A fitted model's guesses for real and hypothetical materials (not simulated directly):

Calculations on cubic UZr3 [Pm-3m, #221] with ML-r²SCAN yield an interband ε2 (0.75 eV) of 67.